ML-r²SCAN predicts that EuNb3Ge2IrO3 in Pmmm, no. 47 has a reflectance dip wavelength of 581 nm.
ML-r²SCAN predicts that CoUN2 in P4/nmm, no. 129 has a spin polarization ratio at the Fermi energy (absolute value) of 39.6 %.
ML-r²SCAN gives Ga9Ta2Y in R-3m, no. 166 an interband imaginary permittivity ε″ at 2 eV of 28.0.
ML-r²SCAN predicts that Zn3RhGa8 in P4/mmm, no. 123 has a reflectance at the dip of 69.0 %.